Estimates for ideal, clean interfaces

crystal; functional; work of separation [J/m²]
δ-NbN(100)/orthorhombic ScGe2(021) junction; ML-r²SCAN+rVV10; 1.71